Values estimated by a neural network for real and hypothetical materials (not simulated directly)

crystal; space group; theory; shear modulus μ [GPa]
tetragonal Cs4ZrPS2; P4_2/mnm; ML-r2SCAN+rVV10; 6.5